Surrogate-model predictions

According to ML-predicted r2SCAN+rVV10, Fm-3m ThGe(100) on P-62m Pd2Ge(10-10) has an ideal work of separation (W_sep) of 2.52 J m⁻².
According to ML-predicted r2SCAN+rVV10, cubic LaS(100) grown on β-PbF2(111) (remark: this method failed a lab check: work of separation) has an ideal work of separation (W_sep) of 0.97 J m⁻².
According to ML-predicted r2SCAN+rVV10, cubic Sc3InN(100) grown on cubic GaN(110) (remark: this method failed a lab check: work of separation) has an ideal work of separation (W_sep) of 2.94 J m⁻².
According to ML-predicted r2SCAN+rVV10, cubic YPt3(100) grown on chalcopyrite CaGeN2(100) (remark: this method failed a lab check: work of separation) has an ideal work of separation (W_sep) of 2.74 J m⁻².
According to ML-predicted r2SCAN+rVV10, tetragonal Ta3B2(111) grown on rhombohedral Pt2Te3(0001) has an ideal work of separation (W_sep) of 2.02 J m⁻².
According to ML-predicted r2SCAN+rVV10, B2 HoRh(110) grown on cubic LaNi2(110) has an ideal work of separation (W_sep) of 2.7 J m⁻².
According to ML-predicted r2SCAN+rVV10, Pmmn Cu3Al(100) on P63/mmc RhTe(10-10) has an ideal work of separation (W_sep) of 1.51 J m⁻².
At the ML-predicted r2SCAN+rVV10 level, TiSi2(010) (Cmcm) grown on trigonal Nd2O2Se(0001) (remark: this method failed a lab check: work of separation) shows an ideal work of separation (W_sep) of 1.77 J m⁻².
At the ML-predicted r2SCAN+rVV10 level, F-43m NiMnSb(110) on Pnnm Pd2B(101) shows an ideal work of separation (W_sep) of 2.48 J m⁻².
According to ML-predicted r2SCAN+rVV10, ZrSi2-type HfGe2(010) grown on fcc Cu(111) has an ideal work of separation (W_sep) of 2.94 J m⁻².
At the ML-predicted r2SCAN+rVV10 level, orthorhombic CuTe(001) grown on cubic GaP(111)A (remark: this method failed a lab check: work of separation) shows an ideal work of separation (W_sep) of 0.37 J m⁻².
At the ML-predicted r2SCAN+rVV10 level, P213 RuGe(100) on Fdd2 PdF4(100) shows an ideal work of separation (W_sep) of 3.2 J m⁻².